Rough figures, taken from calculations and perturbed at random

approximate HSE06 hybrid DFT gives a La atom occupying a Hf lattice site neighboring a Sn atom occupying a Hf lattice site in monoclinic HfO2 a complex binding energy (isolated defects minus complex) for (La_Hf–Sn_Hf)^0 formed from La_Hf^0 + Sn_Hf^0 of 0.09 eV.